formula, symmetry, functional, average acoustic velocity [km s⁻¹]
RhMnIr₆ intermetallic, No. 123, ML-r2SCAN meta-GGA, 3.51
calcium magnesium nitride Ca₂MgN₂, No. 36, ML-r²SCAN+rVV10, 4.87
Ba2TiO4, P21/m, ML-r²SCAN+rVV10, 2.21
Cs3RhF7, P4/mbm, ML-r2SCAN meta-GGA, 1.62
V₂NCl₈, No. 13, ML-r²SCAN+U+rVV10, 1.78
Y₂FeHg₂BIr₄, No. 99, ML-r2SCAN meta-GGA, 2.22
YPdGeSi₂, No. 107, ML-r2SCAN meta-GGA, 2.92
Hf₄Cu₅Ni₈Ir₂ intermetallic, No. 8, ML-r2SCAN meta-GGA, 2.85